About these data: all values are estimated by a machine-learned model of the named method and are neither calculated nor measured. Some random noise has been added.

The table lists the surrogate r²SCAN segregation energy (negative when the best interface site is more stable than a site inside the semiconductor) for the Ge_Si substitutional defect at the boundary between silicon (001) and a film of Au2Ga (remark: an idealized interface) as -0.3 eV.
For titanium aluminide (101) in contact with tetragonal zirconia-type hafnium oxide (101) across an interface containing nitrogen impurities at 5.6e14 cm⁻² (remark: not checked against measurements), the surrogate r²SCAN work of adhesion (energy per area to part the interface into relaxed surfaces, leaving the impurity where the energy is lower) is 1.4 J/m^2.
Evaluating the best-site segregation energy (interface minus semiconductor interior) for interstitial aluminum located at the Si3Ge (001)/amorphous hafnium oxide boundary (remark: an idealized interface; a learned potential made the glass) with surrogate r²SCAN gives -4.32 eV.
According to surrogate r²SCAN, the segregation energy (final minus initial energy as the dopant leaves the semiconductor interior for the best interface site) for a substitutional boron atom at an interface site in the CaGe/germanium (001) stack (remark: an idealized interface) equals 0.2 eV.
